formula; symmetry; functional; result
BaMoO₄; I4₁/a; ML-r²SCAN+U+rVV10; estimated minimum direct band gap 4.58 eV
ZnGe₂P₂; C2; ML-r²SCAN+rVV10; average volume per atom 20.4 Å3/atom
Y₁₂Cu₆Al; Im3̄; ML-r2SCAN; ε2 at 0.5 eV excluding the intraband (Drude) term 67
Mg₂YGeSbO₈; C2; ML-HSE06; average volume per atom 11.5 Å3/atom
Bi₂NiPbO₆; R3; ML-r²SCAN+U shifted to the HSE06 gap; E_onset (direct absorption, α = 10/μm) 3.14 eV
TiNiSi; Pnma; ML-r2SCAN; stiffness coefficient c66 141.7 GPa
ScMnZn4; P6/mmm; ML-r2SCAN; stiffness coefficient c11 192 GPa
LaCu₃Ga₉; C2/m; ML-r2SCAN; maximum ρλ over the transport axes 14.9 ×10⁻¹⁶ Ω m²